Properties predicted by machine learning for possibly hypothetical materials

an ML model of a dielectric-dependent hybrid+SOC predicts that β-AlIn0.5Ga0.5O3/β-Al0.5Ga1.5O3 on β-Ga2O3(001) (remark: this method failed a lab check) has a VBM of β-AlIn0.5Ga0.5O3 relative to β-Al0.5Ga1.5O3 of 0.02 eV.
an ML model of a dielectric-dependent hybrid+SOC predicts that LaIn0.5Y0.5O3/SrHfO3 on NdScO3(001) (remark: this method failed a lab check) has a VBM of LaIn0.5Y0.5O3 relative to SrHfO3 of 0.56 eV.
an ML model of a dielectric-dependent hybrid+SOC predicts that Ca0.5Pb0.5Zr0.5Ge0.5O3/LaScO3 on NaSbO3(001) (remark: this method failed a lab check) has a VBM of Ca0.5Pb0.5Zr0.5Ge0.5O3 relative to LaScO3 of 1.02 eV.
an ML model of a dielectric-dependent hybrid+SOC gives the KTa0.25Nb0.75O3/Ba0.5Sr0.5HfO3 interface, coherently strained to (001)-oriented BaSn0.5Ti0.5O3 (remark: this method failed a lab check) a VBM of KTa0.25Nb0.75O3 relative to Ba0.5Sr0.5HfO3 of 0.48 eV.
an ML model of a dielectric-dependent hybrid+SOC predicts that β-Al0.5Ga1.5O3/β-Al1.25Ga0.75O3 on β-AlGaO3(−201) (remark: this method failed a lab check) has a VBM of β-Al0.5Ga1.5O3 relative to β-Al1.25Ga0.75O3 of 0.27 eV.
an ML model of a dielectric-dependent hybrid+SOC predicts that the NaSbO3/La0.5Bi0.5In0.5Lu0.5O3 interface, coherently strained to (001)-oriented KNbO3 (remark: this method failed a lab check) has a VBM of NaSbO3 relative to La0.5Bi0.5In0.5Lu0.5O3 of -1.52 eV.
an ML model of a dielectric-dependent hybrid+SOC predicts that β-Al0.25Ga1.75O3/β-Al1.25In0.25Ga0.5O3 on β-Al0.5Ga1.5O3(001) (remark: this method failed a lab check) has a VBM of β-Al0.25Ga1.75O3 relative to β-Al1.25In0.25Ga0.5O3 of 0.19 eV.
an ML model of a dielectric-dependent hybrid+SOC gives β-Al0.75Ga1.25O3/β-Al0.5In0.25Ga1.25O3 on β-Al0.75In0.5Ga0.75O3(−201) (remark: this method failed a lab check) a VBM of β-Al0.75Ga1.25O3 relative to β-Al0.5In0.25Ga1.25O3 of -0.18 eV.
an ML model of a dielectric-dependent hybrid+SOC gives the β-In0.25Ga1.75O3/β-AlIn0.25Ga0.75O3 interface, coherently strained to (010)-oriented β-Al1.25In0.25Ga0.5O3 (remark: this method failed a lab check) a VBM of β-In0.25Ga1.75O3 relative to β-AlIn0.25Ga0.75O3 of 0.07 eV.
an ML model of a dielectric-dependent hybrid+SOC predicts that the β-Al0.75Ga1.25O3/β-Al0.25In0.25Ga1.5O3 interface, coherently strained to (−201)-oriented β-Ga2O3 (remark: this method failed a lab check) has a VBM of β-Al0.75Ga1.25O3 relative to β-Al0.25In0.25Ga1.5O3 of -0.22 eV.
an ML model of a dielectric-dependent hybrid+SOC gives SrZrO3/PbHfO3 on La0.5Bi0.5ScO3(001) (remark: this method failed a lab check) a VBM of SrZrO3 relative to PbHfO3 of -1.29 eV.
an ML model of a dielectric-dependent hybrid+SOC gives the PbTiO3/BaTiO3 interface, coherently strained to (001)-oriented SrTiO3 (remark: this method failed a lab check) a VBM of PbTiO3 relative to BaTiO3 of 0.89 eV.
an ML model of a dielectric-dependent hybrid+SOC predicts that the SrTiO3/BaSn0.25Ti0.75O3 interface, coherently strained to (001)-oriented PbZr0.5Sn0.5O3 (remark: this method failed a lab check) has a VBM of SrTiO3 relative to BaSn0.25Ti0.75O3 of 0.38 eV.
an ML model of a dielectric-dependent hybrid+SOC predicts that the Sr0.5Pb0.5Zr0.25Hf0.75O3/La0.5Bi0.5ScO3 interface, coherently strained to (001)-oriented BaTiO3 (remark: this method failed a lab check) has a VBM of Sr0.5Pb0.5Zr0.25Hf0.75O3 relative to La0.5Bi0.5ScO3 of -0.04 eV.
an ML model of a dielectric-dependent hybrid+SOC predicts that the KTaO3/AgTa0.5Nb0.5O3 interface, coherently strained to (001)-oriented AgNbO3 (remark: this method failed a lab check) has a VBM of KTaO3 relative to AgTa0.5Nb0.5O3 of -0.87 eV.
an ML model of a dielectric-dependent hybrid+SOC predicts that β-Al0.75Ga1.25O3/β-Al1.25In0.5Ga0.25O3 on β-Al1.5Ga0.5O3(001) (remark: this method failed a lab check) has a VBM of β-Al0.75Ga1.25O3 relative to β-Al1.25In0.5Ga0.25O3 of -0.11 eV.